# Learned estimates of DFT results for materials that may not exist

We ran ML-r²SCAN with HSE06 band edges on the Ti5Sn3/GaN (000-1) metal-semiconductor junction (remark: this method failed a lab check) and found that its hole Schottky barrier is 2.5 eV.
When the IrSn/InAlP2 (001) metal-semiconductor junction is calculated with ML-r²SCAN with HSE06 band edges (remark: this method failed a lab check), the hole Schottky barrier is 1.0 eV.
When the V3Ir/Si (001) metal-semiconductor junction, with Be segregated at the interface is calculated with ML-r²SCAN with HSE06 band edges (remark: this method failed a lab check), the hole Schottky barrier is 0.5 eV.
When the LaPt2/Ga2AsP (110) metal-semiconductor junction is calculated with ML-r²SCAN with HSE06 band edges (remark: this method failed a lab check), the hole Schottky barrier is 0.7 eV.
We ran ML-r²SCAN with HSE06 band edges on MgEr on GaN(000-1) (remark: this method failed a lab check; 4f levels left out) and found that its hole Schottky barrier is 2.8 eV.
We ran ML-r²SCAN with HSE06 band edges on WIr3 on BP(001) (remark: this method failed a lab check) and found that its hole Schottky barrier is 0.7 eV.
When YPd3 on AlN(0001) is calculated with ML-r²SCAN with HSE06 band edges (remark: this method failed a lab check), the hole Schottky barrier is 2.8 eV.
We ran ML-r²SCAN with HSE06 band edges on VP on AlN(10-10) (remark: this method failed a lab check) and found that its hole Schottky barrier is 3.1 eV.
When YTe on diamond(111) is calculated with ML-r²SCAN with HSE06 band edges (remark: this method failed a lab check), the hole Schottky barrier is 1.3 eV.
We ran ML-r²SCAN with HSE06 band edges on the RhO2/3C-SiC (110) metal-semiconductor junction (remark: this method failed a lab check) and found that its hole Schottky barrier is 1.3 eV.
When the MgIr2/InAlAs2 (001) metal-semiconductor junction is calculated with ML-r²SCAN with HSE06 band edges (remark: this method failed a lab check), the hole Schottky barrier is 0.9 eV.
When ZrW2 on ZnTe(001) is calculated with ML-r²SCAN with HSE06 band edges (remark: this method failed a lab check), the hole Schottky barrier is 0.8 eV.
When the TiAl2/GaAs (001) metal-semiconductor junction is calculated with ML-r²SCAN with HSE06 band edges (remark: this method failed a lab check), the hole Schottky barrier is 0.8 eV.
When the LaIr5/AlN (000-1) metal-semiconductor junction is calculated with ML-r²SCAN with HSE06 band edges (remark: this method failed a lab check), the hole Schottky barrier is 2.7 eV.
When WN on GaN(10-10) is calculated with ML-r²SCAN with HSE06 band edges (remark: this method failed a lab check), the hole Schottky barrier is 2.4 eV.
When the ScPd/β-Ga2O3 (-201) metal-semiconductor junction is calculated with ML-r²SCAN with HSE06 band edges (remark: this method failed a lab check), the hole Schottky barrier is 4.5 eV.
When CaBi2 on Si(110), with segregated As is calculated with ML-r²SCAN with HSE06 band edges (remark: this method failed a lab check), the hole Schottky barrier is 0.7 eV.
We ran ML-r²SCAN with HSE06 band edges on the NiB/c-BN (001) metal-semiconductor junction (remark: this method failed a lab check) and found that its hole Schottky barrier is 2.7 eV.
We ran ML-r²SCAN with HSE06 band edges on the Sc3RuC4/Si (111) metal-semiconductor junction (remark: this method failed a lab check) and found that its hole Schottky barrier is 0.8 eV.
We ran ML-r²SCAN with HSE06 band edges on ScRh on Si(110) (remark: this method failed a lab check) and found that its hole Schottky barrier is 0.8 eV.
We ran ML-r²SCAN with HSE06 band edges on the VB/Si (110) metal-semiconductor junction (remark: this method failed a lab check) and found that its hole Schottky barrier is 0.6 eV.
We ran ML-r²SCAN with HSE06 band edges on the Ag3Sb/ZnSe (001) metal-semiconductor junction (remark: this method failed a lab check) and found that its hole Schottky barrier is 1.1 eV.
We ran ML-r²SCAN with HSE06 band edges on Re2P on Ge(110) (remark: this method failed a lab check) and found that its hole Schottky barrier is 0.1 eV.
When the CoSi2/GaN (10-10) metal-semiconductor junction is calculated with ML-r²SCAN with HSE06 band edges (remark: this method failed a lab check), the hole Schottky barrier is 2.5 eV.
We ran ML-r²SCAN with HSE06 band edges on the ZrVSi/Cd2SeTe (110) metal-semiconductor junction (remark: this method failed a lab check) and found that its hole Schottky barrier is 1.3 eV.
We ran ML-r²SCAN with HSE06 band edges on ScPt3 on CdTe(001) (remark: this method failed a lab check) and found that its hole Schottky barrier is 0.8 eV.
We ran ML-r²SCAN with HSE06 band edges on the TiZn2/AlSb (001) metal-semiconductor junction (remark: this method failed a lab check) and found that its hole Schottky barrier is 0.6 eV.
We ran ML-r²SCAN with HSE06 band edges on the TaIr/diamond (110) metal-semiconductor junction (remark: this method failed a lab check) and found that its hole Schottky barrier is 1.0 eV.
We ran ML-r²SCAN with HSE06 band edges on the Y3Au2/Si (111) metal-semiconductor junction (remark: this method failed a lab check) and found that its hole Schottky barrier is 0.8 eV.
When the TiN/Si (111) metal-semiconductor junction, with Al segregated at the interface is calculated with ML-r²SCAN with HSE06 band edges (remark: this method failed a lab check), the hole Schottky barrier is 0.5 eV.
We ran ML-r²SCAN with HSE06 band edges on the Y3Au2/GaN (0001) metal-semiconductor junction (remark: this method failed a lab check) and found that its hole Schottky barrier is 2.4 eV.
We ran ML-r²SCAN with HSE06 band edges on the PdZn/AlGaN2 (10-10) metal-semiconductor junction (remark: this method failed a lab check) and found that its hole Schottky barrier is 2.0 eV.